ML estimates for materials that may not exist.

Crystal  Symmetry  Case  Method  Remark  Result
Hf$_{2}$Zr$_{2}$Hg$_{2}$C$_{3}$  P-3m1  (10-13) face  ML-r2SCAN  -  E$_{vac}$ − E$_{F}$ 3.71 eV
GaSb/In$_{0.8125}$Ga$_{0.1875}$As$_{0.75}$P$_{0.25}$ heterostructure, coherently strained to (001)-oriented GaSb  -  -  ML-HSE06 + SOC  this method failed a lab check  conduction band discontinuity ΔE$_{c}$ (positive if higher in In$_{0.8125}$Ga$_{0.1875}$As$_{0.75}$P$_{0.25}$) -0.76 eV
Tm6P3Se2S  C2/m  S and Se on each other's sites, charge: 0  ML-r2SCAN  -  E$_{f}$ (close antisite pair) 0.02 eV
Mg5Be6HgSe8S4  P-1  S on Hg's site  ML-HSE06  further charges may be stable  ε(-1/0) − E$_{v}$ 1.79 eV
CuInO$_{2}$  R-3m  Cr$_\text{Cu}$, in the growth that favours it most  ML-r2SCAN with HSE06 band edges  further charges may be stable  formation energy ΔE$_{f}$ with the Fermi level at the center of the bandgap 3.39 eV
amorphous Ag60S16Te24  -  -  ML-r2SCAN  a learned potential made the glass  static relative permittivity 22.2
ordered Ga$_{0.25}$Sc$_{0.75}$N  Pm  -  ML-r2SCAN  -  m$_{h}$* 1.01 m₀
La$_{3}$BrO$_{7}$  C222$_{1}$  -  ML-r2SCAN  -  r2SCAN-calculated ε$_{inf}$ 4.51